Values estimated by a neural network for materials that may not exist (not calculations)

Task: estimate the ML-r2SCAN result for the AlP(110)–Au3In interface.
Answer: energy per unit interface area 0.63 J m-2